ML-r²SCAN predicts that the O_Zr + Zr_O antisite pair in SrZrO3 (Imma, no. 74) (charge: 0) has an energy to exchange two nearby atoms of 10.64 eV.

ML-r2SCAN+rVV10 gives Sc and Se on each other's sites in ScTi2Se3 (R-3) (charge: 0) an energy to exchange two nearby atoms of 6.49 eV.